Neural-network predictions for materials that may not exist (not first-principles results):

We ran ML-r2SCAN meta-GGA on InAlOCl (#59) and found that its interband ε2 (0.5 eV) is 2.40.
When Cs2Ca2Au (#12) is calculated with ML-r2SCAN meta-GGA, the interband ε2 (0.5 eV) is 42.8.
We ran ML-r2SCAN meta-GGA on Zr7Zn8InAg2Ir14 (#74) and found that its interband ε2 (0.5 eV) is 53.
When Ta3Ir2Ge3 (#63) is calculated with ML-r2SCAN meta-GGA, the interband ε2 (0.5 eV) is 54.